Estimates for ideal, clean interfaces

Crystal, Functional, Separation work [J m⁻²]
ScAl₃(100) grown on YGe₃(010), ML-r2SCAN+rVV10, 2.9
NbAs₂(201̄) grown on MoB(001), ML-r2SCAN+rVV10, 2.4